Estimated by a model fitted to DFT

[ML-predicted r²SCAN] β-Ga2O3 (C2/m), diffusion of interstitial platinum, charge state +4: migration barrier = 1.73 eV
[ML-HSE06] monoclinic ZrO2 (P2_1/c), complex of gallium incorporated on the oxygen sublattice and yttrium incorporated on the zirconium sublattice (remark: shallow levels aren't counted): (−2/−3) defect level above the top of the valence band = 4.34 eV
[ML-predicted r²SCAN] TiO2 (P42/mnm), Ge migration by the interstitial mechanism, rutile, charge +2: migration barrier = 1.11 eV
[ML-predicted HSE06] 2H-WSe2, complex of phosphorus incorporated on the selenium sublattice and silicon incorporated on the selenium sublattice (remark: shallow levels aren't counted): (−2/−3) defect level above the top of the valence band = 1.4 eV
[estimated r²SCAN] diamond-cubic Si (Fd-3m), nitrogen–vacancy pair moving on the silicon sublattice, charge state -2: migration barrier = 2.59 eV
[estimated HSE06] zinc-blende ZnTe, complex of interstitial chromium and interstitial zinc (remark: shallow levels aren't counted): (+2/0) defect level above the top of the valence band = 1.3 eV
[estimated HSE06] tungstenite (WS2) (P6_3/mmc), complex of gallium incorporated on the sulfur sublattice and interstitial chlorine (remark: shallow levels aren't counted): (+1/0) defect level above the top of the valence band = 0.22 eV
[ML-predicted HSE06] wurtzite GaN, complex of interstitial copper and interstitial gallium: complex binding energy for Cu_i^+1 + Ga_i^+3 ⇌ (Cu_i-Ga_i)^+4 (energy cost of separating the pair) = -0.85 eV